Predictions of a model fitted to DFT for materials that may not exist (not first-principles results).

| formula | symmetry | theory | worst-axis resistivity scaling figure of merit ρ_0 × λ [×10⁻¹⁶ Ω m²] |
|---|---|---|---|
| Mo2FeIr5B2 | P4/mbm | ML-r2SCAN | 51 |
| Ir2PtB2 | I4/mmm | ML-r2SCAN | 60 |